Surrogate-model predictions

We ran estimated DFT-HSE06 on the Sn–Be complex (Sn_Hf–Be_i) in monoclinic hafnium oxide (remark: shallow levels aren't counted) and found that its (0/+2) thermodynamic transition level above the valence band edge is 3.81 eV.

When a complex of I substituting for C and vanadium substituting for Si in 4H-silicon carbide is calculated with estimated DFT-HSE06, the pairing energy (neutral pair from neutral constituents, isolated defects minus complex) is 2.41 eV.